Estimates for ideal, clean interfaces

We ran estimated r2SCAN+rVV10 on the V2C(111)/CuAu(101) interface (remark: this method has passed no lab check, and failed one on pairs that react) and found that its work of separation W_sep is 2.9 J/m^2.

When P-6m2 NbN(10-10) on Cmcm Nb2B3(010) is calculated with estimated r2SCAN+rVV10, the work of separation W_sep is 3.6 J/m^2.

We ran estimated r2SCAN+rVV10 on orthorhombic Ca2Sn(100) on top of cubic PbSe(100) and found that its work of separation W_sep is 1 J/m^2.

We ran estimated r2SCAN+rVV10 on cubic Li(110) on top of tetragonal CaWO4(101) (remark: this method failed a lab check: work of separation) and found that its work of separation W_sep is 1 J/m^2.

We ran estimated r2SCAN+rVV10 on Fd-3m MgAl2O4(111) on I41/amd LuPO4(110) and found that its work of separation W_sep is 1.7 J/m^2.

When cubic DyH2(111) on top of cubic CoSi(110) is calculated with estimated r2SCAN+rVV10, the work of separation W_sep is 2.1 J/m^2.

When hexagonal Ti3AlC2(0001) on top of cubic TiIr3(100) is calculated with estimated r2SCAN+rVV10, the work of separation W_sep is 6.4 J/m^2.

We ran estimated r2SCAN+rVV10 on tetragonal Mo2B(001) on top of orthorhombic SrNbO3(101) and found that its work of separation W_sep is 4.4 J/m^2.

When P4/nmm PrOCl(001) on P4/nmm LaOCl(001) is calculated with estimated r2SCAN+rVV10, the work of separation W_sep is 0.8 J/m^2.

We ran estimated r2SCAN+rVV10 on tetragonal Mo5Si3(101) on top of tetragonal Mo5Ge3(101) and found that its work of separation W_sep is 4.6 J/m^2.

When cubic Rh(111) on top of cubic Rb2TeCl6(111) is calculated with estimated r2SCAN+rVV10 (remark: this method failed a lab check: work of separation), the work of separation W_sep is 0.6 J/m^2.

When tetragonal Bi2O2Te(101) on top of rhombohedral CdCl2(0001) is calculated with estimated r2SCAN+rVV10, the work of separation W_sep is 0.3 J/m^2.

When cubic TaC(100) on top of tetragonal Ti5Si4(001) is calculated with estimated r2SCAN+rVV10, the work of separation W_sep is 2.2 J/m^2.

We ran estimated r2SCAN+rVV10 on tetragonal SnO2(101) on top of orthorhombic InSbS3(001) and found that its work of separation W_sep is 0.7 J/m^2.

When Fm-3m Ir(100) on Pnma BaCO3(001) is calculated with estimated r2SCAN+rVV10 (remark: this method failed a lab check: work of separation), the work of separation W_sep is 0.5 J/m^2.

We ran estimated r2SCAN+rVV10 on orthorhombic ZrSi2(010) on top of orthorhombic Ag2O3(010) (remark: this method failed a lab check: work of separation) and found that its work of separation W_sep is 9.9 J/m^2.